compound & symmetry & case & theory & remark & result \\
\hline
cubic TaN(100) on top of SnS(100) & - & - & ML-r2SCAN+rVV10 & this method failed a lab check & work per unit area to separate the interface into two free surfaces 0.92 J m-2 \\
La$_{0.6}$Si$_{0.4}$O$_{1.03}$N$_{0.44}$ on InAlAs$_{2}$ & - & - & ML-r2SCAN with hybrid band edges & a learned potential made the glass; this method failed a lab check & conduction band discontinuity (insulator relative to the semiconductor) 1.80 eV \\
PbTiO$_{3}$/LaScO$_{3}$ on a (001) La$_{0.5}$Y$_{0.5}$Ga$_{0.25}$Sc$_{0.75}$O$_{3}$ substrate & - & - & an ML model of a dielectric-dependent hybrid + SOC & this method failed a lab check & valence band offset ΔE$_{v}$ (positive if lower in the second layer) 1.08 eV \\
Be1 Ge1 P2 & I$\bar{4}$2d, #122 & (100) slab, from the bulk band edges & ML-r2SCAN meta-GGA & - & ionization potential (IP) 5.59 eV \\
Al1 Rh6 Sc1 & C2/m, #12 & - & ML-r2SCAN meta-GGA & - & predicted energy gap 0.00 eV \\
Nb$_{2}$B$_{3}$(010) on top of BaO(100) & - & - & ML-r2SCAN+rVV10 with HSE06 band edges & this method failed a lab check & n-type Schottky barrier height -0.02 eV \\
Ge1 V3 & Pm$\bar{3}$n, #223 & Va$_{V}$ migration, path: the easiest & ML-r2SCAN on a learned potential's paths & - & migration barrier 0.60 eV \\
Nb/CdTe(110) interface & - & - & ML-r2SCAN meta-GGA & - & interface energy per unit area 0.67 J m-2 \\
Al2 Mg30 Pt3 Si2 & Pm, #6 & - & ML-HSE06 hybrid DFT & - & predicted energy gap 0.00 eV \\
Sb4 Tb5 Te4 Ti2 & P4/mmm, #123 & - & ML-r2SCAN+rVV10 & - & modulus of elasticity in shear 41.0 GPa \\
Hf1 Mo1 Tc1 & Cmcm, #63 & - & ML-r2SCAN meta-GGA & - & modulus of elasticity in shear 106 GPa \\
Si$_{0.48}$B$_{0.43}$Al$_{0.09}$ glass & - & - & ML-r2SCAN meta-GGA & a learned potential made the glass & formation energy per atom (E$_{form}$) 0.17 eV/atom \\
BaSrY4O8 & Pmc21 & - & ML-r2SCAN meta-GGA & - & effective mass of holes 3.8 mₑ \\
Ta$_{2}$O$_{5}$(111) on top of Ta$_{3}$N$_{5}$(110) & - & - & ML-r2SCAN+rVV10 & this method failed a lab check & work per unit area to separate the interface into two free surfaces 1.53 J m-2 \\
NbTe2 on Si(111), with segregated S & - & - & ML-r2SCAN with HSE06 band edges & this method failed a lab check & n-type Schottky barrier height 0.35 eV \\
Ga4 In2 O14 Sc4 Se1 & P1, #1 & - & ML-r2SCAN meta-GGA & without LO-TO splitting & highest phonon wavenumber at q = 0 (without LO–TO splitting) 694 cm-1 \\
Cl3 H10 Nb1 O1 S2 Sr4 & P1, #1 & - & ML-r2SCAN+rVV10 & - & electron band mass 3.1 mₑ \\
Ta$_{0.54}$B$_{0.46}$O$_{2.04}$ glass & - & - & ML-r2SCAN+rVV10 & a learned potential made the glass & modulus of elasticity 71 GPa \\
As(01$\bar{1}$2)–monolayer h-BN interface & - & - & ML-r2SCAN+rVV10 with HSE06 band edges & this method failed a lab check & n-type Schottky barrier height 3.27 eV \\
Cr(110) bonded to CoSi(110) (FeSi type) & - & - & ML-r2SCAN+rVV10 & this method failed a lab check & reversible work per unit area to separate the interface into two free surfaces 3.96 J m-2 \\
Ge/Al0.4375Ga0.5625As on GaAs0.25P0.75(110) & - & - & ML-HSE06 + SOC & this method failed a lab check & valence band offset ΔE$_{v}$ (positive if lower in the second layer) 0.90 eV \\
Ag1 Li2 O4 P1 & I$\bar{4}$2m, #121 & (110) slab & ML-r2SCAN meta-GGA & - & ionization potential (IP) 5.41 eV \\
C$_{15}$H$_{12}$O$_{2}$ & P2$_{1}$, #4 & - & ML-r2SCAN+rVV10 & - & electron band mass 6.7 mₑ \\
CaSr3O6 & P-1 & - & ML-r2SCAN, quasi-harmonic to first order & - & α$_{V}$/3 at 300 K (r2SCAN) 14.1 ppm/°C \\
In$_{0.4375}$Al$_{0.5625}$As$_{0.875}$P$_{0.125}$/Zn$_{x}$Mg$_{1-x}$S (x = 0.25) on a (001) GaAs substrate & - & - & ML-HSE06 + SOC & this method failed a lab check & conduction band offset ΔE$_{c}$ (positive if lower in the first layer) 0.14 eV \\
La2 O1 Si1 & C2/c, #15 & (010) slab & ML-r2SCAN meta-GGA & - & work function 2.58 eV \\
Se$_{0.48}$Sn$_{0.36}$As$_{0.1}$Te$_{0.06}$ glass & - & - & ML-r2SCAN meta-GGA & a learned potential made the glass & static dielectric constant 28.9 \\
As4 Ca2 Mg3 Pb2 Se16 Tl2 & I$\bar{4}$2d, #122 & temperature: 300 & ML-r2SCAN meta-GGA & - & isotope-pure κ$_{ph}$ at T = 300 K, averaged over directions (BTE, r2SCAN) 0.296 W/(m K) \\
B1 F1 O1 & Pnma, #62 & H in an interstitial position & an ML model of the study of a defect (r2SCAN, against HSE06's band edges) & further charges may be stable & ΔE$_{f}$ of the defect at midgap under optimal growth conditions for its formation 2.32 eV \\
amorphous Sb23Ge17Ga7Se53 & - & - & ML-r2SCAN+D3 & a learned potential made the glass & formation energy per atom (ΔE$_{f}$) -0.20 eV/atom \\
La1 Ru2 Si2 & P4/nmm, #129 & (112) slab & ML-r2SCAN meta-GGA & - & specific surface energy 1.54 J m-2 \\
NiGa/c-BN(110) interface & - & - & ML-r2SCAN meta-GGA & - & interface energy per unit area 3.67 J m-2 \\